| compound | method | remark | CBO (Sm2O3 relative to MoS2) [eV] |
|---|---|---|---|
| amorphous Sm2O3 gate dielectric on 1L-MoS2 | ML-r2SCAN with hybrid band edges | a learned potential made the glass; this method failed a lab check; 4f levels left out | 3.2 |